Surrogate-model predictions

Q: What does ML-predicted r2SCAN+rVV10 give for Pm-3m Pd3Sn(111) on P63/mmc TaS2(0001)?
A: The work of interfacial separation is 1.39 J m⁻².

Task: estimate the ML-predicted r2SCAN+rVV10 result for Fm-3m DyH2(110) on Fd-3m Bi2Ir2O7(110).
Answer: work of interfacial separation 3.83 J m⁻²

Q: What does ML-predicted r2SCAN+rVV10 give for PtSi(101)/NbSi2(0001)?
A: The work of interfacial separation is 3.42 J m⁻².

Task: estimate the ML-predicted r2SCAN+rVV10 result for MgMoN2(0001)/CaNb2O6(100).
Answer: work of interfacial separation 3.16 J m⁻²

Task: estimate the ML-predicted r2SCAN+rVV10 result for Si2N2O(100)/SnSe(100) [Pnma].
Answer: work of interfacial separation 1.6 J m⁻²

Q: What does ML-predicted r2SCAN+rVV10 give for Zn(0001)/NbB(001)?
A: The work of interfacial separation is 3.19 J m⁻².

Q: What does ML-predicted r2SCAN+rVV10 give for Pmmn Cu3Sn(100) on P63/mmc Ti2GaC(0001)?
A: The work of interfacial separation is 3.74 J m⁻².

Q: What does ML-predicted r2SCAN+rVV10 give for BeS(110)/KI(110)?
A: The work of interfacial separation is 0.43 J m⁻².

Task: estimate the ML-predicted r2SCAN+rVV10 result for ZrB2(10-11)/PbTe(110) (remark: this method failed a lab check: work of separation).
Answer: work of interfacial separation 1.4 J m⁻²

Q: What does ML-predicted r2SCAN+rVV10 give for PtCoO2(0001)/BaAgSb(10-10) (remark: this method failed a lab check: work of separation)?
A: The work of interfacial separation is 2.61 J m⁻².

Q: What does ML-predicted r2SCAN+rVV10 give for Pm-3n V3Ge(110) on P63/mmc Mo2GaC(10-10)?
A: The work of interfacial separation is 4.13 J m⁻².

Task: estimate the ML-predicted r2SCAN+rVV10 result for LuMg(111)/ScS(100).
Answer: work of interfacial separation 1.22 J m⁻²

Task: estimate the ML-predicted r2SCAN+rVV10 result for Cu3Al(100)/Ca4As2O(103) (remark: this method failed a lab check: work of separation).
Answer: work of interfacial separation 1.78 J m⁻²

Q: What does ML-predicted r2SCAN+rVV10 give for Bi(0001) on VB(111) (remark: this method has passed no lab check, and failed one on pairs that react)?
A: The work of separation (WoS) is 1.23 J m⁻².

Q: What does ML-predicted r2SCAN+rVV10 give for LaPt2(111)/Ti2AlC(0001)?
A: The work of interfacial separation is 3.45 J m⁻².

Task: estimate the ML-predicted r2SCAN+rVV10 result for Fd-3m Bi2Ir2O7(110) on P4/mmm K2PtCl4(201) (remark: this method failed a lab check: work of separation).
Answer: work of interfacial separation 0.84 J m⁻²

Task: estimate the ML-predicted r2SCAN+rVV10 result for P42/mnm FeGa3(101) on Fm-3m BaF2(110).
Answer: work of interfacial separation 0.66 J m⁻²

Q: What does ML-predicted r2SCAN+rVV10 give for P42/nmc Nb4O5(100) on Fm-3m Ir2P(110)?
A: The work of interfacial separation is 3.88 J m⁻².

Q: What does ML-predicted r2SCAN+rVV10 give for PtSe2(0001)/Ni2In3(0001)?
A: The work of interfacial separation is 0.76 J m⁻².

Task: estimate the ML-predicted r2SCAN+rVV10 result for TaAs2(10-1)/WSe2(0001) (remark: this method failed a lab check: work of separation).
Answer: work of interfacial separation 0.3 J m⁻²

Task: estimate the ML-predicted r2SCAN+rVV10 result for NbB(001)/CaBr2(110) (remark: this method failed a lab check: work of separation).
Answer: work of interfacial separation 0.75 J m⁻²

Q: What does ML-predicted r2SCAN+rVV10 give for TaGe2(0001)/InAs(111)A (remark: this method failed a lab check: work of separation)?
A: The work of interfacial separation is 1.46 J m⁻².

Task: estimate the ML-predicted r2SCAN+rVV10 result for PtSe2(0001)/CdTe(110) (remark: this method failed a lab check: work of separation).
Answer: work of interfacial separation 0.26 J m⁻²

Q: What does ML-predicted r2SCAN+rVV10 give for Ca(111)/Mg3Nb6O11(0001) (remark: this method failed a lab check: work of separation)?
A: The work of interfacial separation is 1.38 J m⁻².